None of the values below was calculated or measured; each is a machine-learned estimate of what the named method would yield. Some random noise has been added.

The table lists the surrogate HSE06 complex binding energy (sum of the two neutral formation energies minus that of the neutral pair) for the nearest-neighbour configuration of one Co atom in an interstitial position and Cl occupying one Si site in silicon as about 2.23 eV.
According to surrogate HSE06, the interstitial trapping energy (energy before capture minus energy after, neutral charge states throughout) for a dopant-vacancy complex of composition Ge3V in silicon after capturing the W_i defect equals 3.42 eV.
The predicted pair stabilization energy (energy saved by combining two neutral defects into a neutral complex) for Hf at an interstitial site as a nearest neighbour of one Cr atom in an interstitial position in germanium, using surrogate HSE06, is about 1.73 eV.
Property: defect-pair binding energy; system: SiGe, ordered as zinc blende (the real alloy is random) containing the Al_i defect and Sc on the Si sublattice as nearest neighbours (remark: all defects neutral); surrogate HSE06 value: about 3.2 eV.
For a system consisting of the nearest-neighbour pair of the Co-on-Ge substitution and Cd occupying one Ge site in germanium, the surrogate HSE06 neutral-pair binding energy is about 0.36 eV.
The surrogate HSE06 functional places the pair binding strength (energy by which the neutral pair lies below its separate neutral constituents) for the nearest-neighbour pair of the Zn interstitial and interstitial Al in germanium at 1.2 eV.
The interstitial detachment energy (cost of moving the added interstitial far from the cluster, all species neutral) obtained with surrogate HSE06 for an extra O atom between lattice sites bound to a vacancy decorated with two In on adjacent substitutional sites in silicon is 1.8 eV.
The surrogate HSE06 result for the pair stabilization energy (energy saved by combining two neutral defects into a neutral complex) of Si with Sb on a host lattice site sitting right next to Fe occupying one Si site is about 1.6 eV.
For the nearest-neighbour pair of a single Ru interstitial and a single Ni atom replacing Si in SiGe, the neutral-pair binding energy (positive when the pair is more stable than its separate neutral parts) at the surrogate HSE06 level of theory is 1.69 eV.
For reference, the surrogate HSE06 association energy (energy released on pairing, with all species neutral) for SiGe (F-43m) with a single O atom replacing Si sitting right next to the Si monovacancy is 2.01 eV.
The table lists the surrogate HSE06 binding energy for interstitial Na with the H_i defect as its nearest neighbour in Si (remark: all defects neutral) as 1.0 eV.
The table lists the surrogate HSE06 pair binding energy for a complex of a single Na atom replacing Ge and the Ba-on-Si substitution at nearest-neighbour separation in SiGe, ordered as zinc blende (the real alloy is random) (remark: all defects neutral) as 2.8 eV.
[surrogate HSE06] The neutral-interstitial binding energy for Si (Fd-3m) containing one C atom in an interstitial position attached to a monovacancy with one Sn substituted in its first shell is about 5.1 eV.
